Surrogate-model predictions

## Fm-3m Cu(100) on Pmn21 Cu2CdSiS4(110)
ML-r²SCAN+rVV10 results
remark: this method failed a lab check: work of separation
W_sep: 1.08 J/m2

## tetragonal Sn (110)/trigonal Te (10-10)
ML-r²SCAN+rVV10 results
remark: this method failed a lab check: work of separation
W_sep: 0.53 J/m2

## zircon-type TbVO4 (100)/γ-AgI (110)
ML-r²SCAN+rVV10 results
W_sep: 0.45 J/m2

## zinc-blende AlSb (110)/rhombohedral RbSmO2 (10-14)
ML-r²SCAN+rVV10 results
W_sep: 0.72 J/m2

## Pm-3n Nb3Sn(111) on Pnma IrSi(010)
ML-r²SCAN+rVV10 results
W_sep: 3.94 J/m2

## hexagonal VB2 (10-12)/cubic FeSi (100)
ML-r²SCAN+rVV10 results
remark: this method failed a lab check: work of separation
W_sep: 4.49 J/m2

## fcc Ag (111)/orthorhombic Co2Si (001)
ML-r²SCAN+rVV10 results
W_sep: 2.5 J/m2

## cubic NiAl (110)/tetragonal W2B (211)
ML-r²SCAN+rVV10 results
W_sep: 4.33 J/m2

## NiAs-type RhTe (10-11)/cubic Si (111)
ML-r²SCAN+rVV10 results
remark: this method failed a lab check: work of separation
W_sep: 2.98 J/m2

## hexagonal AuSn (10-10)/α-Ga (100)
ML-r²SCAN+rVV10 results
W_sep: 1.13 J/m2

## α-Pt2Si (100)/fcc Au (110)
ML-r²SCAN+rVV10 results
W_sep: 2.9 J/m2

## orthorhombic SrRuO3 (100)/half-Heusler ThNiSn (110)
ML-r²SCAN+rVV10 results
remark: this method failed a lab check: work of separation
W_sep: 2.83 J/m2